A fitted model's guesses for real and hypothetical materials.

| formula | theory | remark | effective work function [eV] |
|---|---|---|---|
| NiZr in contact with a-ZrO2, with 4.5 O/nm² at the interface | ML-r²SCAN | a learned potential made the glass; this method failed a lab check | 3.7 |
| Mn in contact with a-HfSiO4 | ML-r²SCAN | a learned potential made the glass; this method failed a lab check | 4.4 |
| Cu3Tl in contact with a-ZrO2, with 4.5 O/nm² at the interface | ML-r²SCAN | a learned potential made the glass; this method failed a lab check | 5.0 |
| crystalline RhTiN2 in contact with a-ZrO2, with 7 O/nm² at the interface | ML-r²SCAN | a learned potential made the glass; this method failed a lab check | 5.3 |
| crystalline MoScN2 in contact with a-ZrO2, with 7 O/nm² at the interface | ML-r²SCAN | a learned potential made the glass; this method failed a lab check | 4.1 |
| BaY in contact with a-HfSiO4 | ML-r²SCAN | a learned potential made the glass; this method failed a lab check | 3.6 |
| BiSi3 on amorphous HfO2 | ML-r²SCAN | a learned potential made the glass; this method failed a lab check | 3.9 |
| Lu3Ca on amorphous Al2O3 with 2 O/nm² between them | ML-r²SCAN | a learned potential made the glass; this method failed a lab check | 3.3 |
| crystalline Lu3Mo in contact with a-HfO2, with 2 O/nm² at the interface | ML-r²SCAN | a learned potential made the glass; this method failed a lab check | 3.4 |
| LaPt in contact with a-HfO2 | ML-r²SCAN | a learned potential made the glass; this method failed a lab check | 3.4 |
| Tl3Nb in contact with a-ZrO2, with 7 O/nm² at the interface | ML-r²SCAN | a learned potential made the glass; this method failed a lab check | 4.7 |
| W3Al in contact with a-ZrO2 | ML-r²SCAN | a learned potential made the glass; this method failed a lab check | 3.9 |
| WZr in contact with a-HfO2 | ML-r²SCAN | a learned potential made the glass; this method failed a lab check | 3.5 |
| MnSi3 on amorphous HfO2 with 2 O/nm² between them | ML-r²SCAN | a learned potential made the glass; this method failed a lab check | 4.0 |
| crystalline Ru3W in contact with a-Al2O3 | ML-r²SCAN | a learned potential made the glass; this method failed a lab check | 4.6 |
| largely disordered IrPb in contact with a-HfO2, with 2 O/nm² at the interface | ML-r²SCAN | a learned potential made the glass; this method failed a lab check | 4.7 |
| Pt3Cr in contact with a-ZrO2 | ML-r²SCAN | a learned potential made the glass; this method failed a lab check | 4.8 |
| crystalline Ti3ZrN4 on amorphous HfSiO4 with 7 O/nm² between them | ML-r²SCAN | a learned potential made the glass; this method failed a lab check | 5.4 |
| crystalline Nb3MoC4 in contact with a-HfO2, with 7 O/nm² at the interface | ML-r²SCAN | a learned potential made the glass; this method failed a lab check | 4.4 |
| largely disordered Al3Ir in contact with a-Al2O3, with 4.5 O/nm² at the interface | ML-r²SCAN | a learned potential made the glass; this method failed a lab check | 3.6 |
| Os3Sr in contact with a-SiO2 | ML-r²SCAN | a learned potential made the glass; this method failed a lab check | 3.0 |
| IrSi in contact with a-SiO2 | ML-r²SCAN | a learned potential made the glass; this method failed a lab check | 4.4 |
| V3Si in contact with a-Al2O3 | ML-r²SCAN | a learned potential made the glass; this method failed a lab check | 4.0 |
| AlLa in contact with a-Al2O3 | ML-r²SCAN | a learned potential made the glass; this method failed a lab check | 3.4 |
| Pb3Co in contact with a-HfSiO4 | ML-r²SCAN | a learned potential made the glass; this method failed a lab check | 4.3 |
| crystalline OsTa on amorphous HfSiO4 | ML-r²SCAN | a learned potential made the glass; this method failed a lab check | 4.5 |
| crystalline Ta3Nb in contact with a-HfO2, with 4.5 O/nm² at the interface | ML-r²SCAN | a learned potential made the glass; this method failed a lab check | 3.8 |
| crystalline Zr3Nb in contact with a-HfSiO4 | ML-r²SCAN | a learned potential made the glass; this method failed a lab check | 3.9 |
| Ta3Sr in contact with a-SiO2 | ML-r²SCAN | a learned potential made the glass; this method failed a lab check | 2.9 |
| largely disordered HfPt in contact with a-ZrO2, with 7 O/nm² at the interface | ML-r²SCAN | a learned potential made the glass; this method failed a lab check | 3.8 |
| crystalline Nb3TiN4 in contact with a-HfO2, with 4.5 O/nm² at the interface | ML-r²SCAN | a learned potential made the glass; this method failed a lab check | 4.9 |
| W3La on amorphous HfO2 | ML-r²SCAN | a learned potential made the glass; this method failed a lab check | 3.3 |